Surrogate-model predictions

We ran ML-estimated HSE06 on Ga-site Ta next to the F interstitial in cubic gallium(III) arsenide and found that its binding energy Eb (positive means attraction) for Ta_Ga^+ + F_i^- → (Ta_Ga–F_i)^0 is 0.61 eV.
We ran estimated HSE06 on C-site Al next to the Fe interstitial in 4H-silicon carbide and found that its binding energy Eb (positive means attraction) for Fermi level at the valence band maximum is 0.33 eV.
When N-site O next to the Be interstitial in wurtzite gallium(III) nitride is calculated with ML-predicted HSE06, the binding energy Eb (positive means attraction) for neutral defects is 0.04 eV.
We ran estimated HSE06 on Al-site Nb next to Al-site Zn in alpha-aluminum oxide and found that its binding energy Eb (positive means attraction) for neutral defects is 4.68 eV.
When In-site Be next to In-site Ga in cubic indium(III) oxide is calculated with surrogate HSE06, the binding energy Eb (positive means attraction) for Fermi level at the conduction band minimum is -0.01 eV.
We ran ML-estimated HSE06 on Hf on Zn's site next to interstitial Fe in ZnTe (F-43m) and found that its binding energy Eb (positive means attraction) for Hf_Zn^2+ + Fe_i^0 → (Hf_Zn–Fe_i)^2+ is 0.21 eV.
When Al-site Si next to the Cr interstitial in wurtzite aluminum nitride (P6_3mc, #186) is calculated with ML-predicted HSE06, the binding energy Eb (positive means attraction) for Fermi level at the conduction band minimum is 1.45 eV.
We ran ML-HSE06 on B-site C next to N-site Cl in boron nitride (BN) (F-43m, #216) and found that its binding energy Eb (positive means attraction) for C_B^- + Cl_N^0 → (C_B–Cl_N)^- is 2.74 eV.